ML-r2SCAN+U+rVV10 predicts that YAgMnCl6 (space group P-31c, trigonal) has an incompressibility of 32 GPa.
ML-r2SCAN with HSE06's shift predicts that melt-quenched amorphous As27In24Se49 (remark: a learned potential made the glass; this method failed a lab check) has an estimated Eg (Tauc) of 1.2 eV.
ML-r2SCAN predicts that a (11-20)-oriented Sc6MoS2O18 surface (space group R-3, rhombohedral) has a surface energy γ of 0.9 J/m^2.
ML-r2SCAN predicts that HfAs2 (hafnium diarsenide) (space group Pnma, orthorhombic) has an electron-phonon resistivity at 300 K of 50 μΩ·cm.
ML-r2SCAN on a learned potential's paths gives Sr migration by the vacancy mechanism in Sr5Si3 (space group P63/mcm) (path: the easiest) a barrier height for migration of 0.5 eV.
ML-r2SCAN with HSE06 band edges predicts that Ba-site K in BaO (barium monoxide) (space group P63/mmc, hexagonal) (remark: further charges may be stable) has a trap level Et − Ev (0/-) of 0.4 eV.
ML-r2SCAN, without spin-orbit coupling, over all directions gives SnNd2S4 (space group Pnma) an electron band mass of 0.9 m0.
ML-r2SCAN with HSE06 band edges gives LaGa2 deposited on Si (111), with Al segregation (remark: this method failed a lab check) a barrier height ΦBn of 0.4 eV.
ML-r2SCAN+rVV10 predicts that melt-quenched amorphous ZrO2-SiO2-La2O3 (39.6 mol% SiO2 and 4.2 mol% La2O3, balance ZrO2) (remark: a learned potential made the glass) has a formation energy per atom of -3.4 eV per atom.
ML-r2SCAN+rVV10 gives a (001)-oriented BaSr2RhFeO2N surface (space group P4/nmm, tetragonal) a work function Φ of 1.5 eV.
ML-HSE06 predicts that ScFeIr6 (space group P4/mmm) has an estimated energy band gap of 0.0 eV.
ML-r2SCAN+rVV10 predicts that amorphous Ir96Sr4 oxide (remark: a learned potential made the glass) has a formation energy per atom of -1.2 eV per atom.
ML-RPBE predicts that a (31-1)-oriented Ti3Au2C2 surface (space group Cm, monoclinic) has an energy of hydrogen adsorption with the revised Perdew–Burke–Ernzerhof (RPBE) functional of -0.5 eV.
ML-r2SCAN+rVV10 gives AuSn (0001) grown on AgScSe2 (10-10) (remark: this method failed a lab check) a work of separation (WoS) of 1.1 J/m^2.
ML-r2SCAN predicts that dilute-limit Sb incorporation in body-centered cubic platinum has a solution energy relative to the elemental solute of -0.6 eV.
ML-r2SCAN gives BaSr8CaSi4Se8 (space group Pmn21) a modulus of elasticity in shear of 25 GPa.